Approximate values from a learned model (not simulated directly).

- 1L zirconium triselenide/rhodium(111): ML-r²SCAN+rVV10 with HSE06 band edges (remark: this method failed a lab check) electron barrier 0.3 eV
- 1L MoSi2N4/Td-MoTe2: ML-r²SCAN+rVV10 with HSE06 band edges (remark: this method failed a lab check) electron barrier 1.0 eV
- 1L molybdenum ditelluride/titanium diselenide: ML-r²SCAN+rVV10 with HSE06 band edges (remark: this method failed a lab check) electron barrier 1.4 eV
- 1L α-In2Se3 (tetrahedral indium down)/cobalt disilicide (110): ML-r²SCAN+rVV10 with HSE06 band edges (remark: this method failed a lab check) electron barrier 0.4 eV
- monolayer BiOCl on Cu(100): ML-r²SCAN+rVV10 with HSE06 band edges (remark: this method failed a lab check) electron barrier -0.4 eV
- 1L hafnium diselenide/scandium(10-10): ML-r²SCAN+rVV10 with HSE06 band edges (remark: this method failed a lab check) electron barrier 0.3 eV
- 1L tin diselenide/Td-WTe2: ML-r²SCAN+rVV10 with HSE06 band edges (remark: this method failed a lab check) electron barrier 0.2 eV
- 1L bismuth oxychloride/cobalt disilicide (110): ML-r²SCAN+rVV10 with HSE06 band edges (remark: this method failed a lab check) electron barrier 0.0 eV
- 1L bismuth oxybromide/indium(101): ML-r²SCAN+rVV10 with HSE06 band edges (remark: this method failed a lab check) electron barrier -0.4 eV
- 1L indium monoselenide/Ti3C2Cl2: ML-r²SCAN+rVV10 with HSE06 band edges (remark: this method failed a lab check) electron barrier 0.6 eV
- 1L zirconium diselenide/indium(001): ML-r²SCAN+rVV10 with HSE06 band edges (remark: this method failed a lab check) electron barrier 0.2 eV
- 1L tungsten disulfide/chromium(100): ML-r²SCAN+rVV10 with HSE06 band edges (remark: this method failed a lab check) electron barrier 0.8 eV